ML estimates for known or invented materials:

ML-r2SCAN gives the (101) surface of B<sub>12</sub>Ce<sub>8</sub>Re<sub>13</sub> (No. 121) a work function Φ of 3.22 eV. ML-r2SCAN+rVV10 predicts that the (001) surface of Nb<sub>4</sub>O (No. 10) has a work function Φ of 4.38 eV.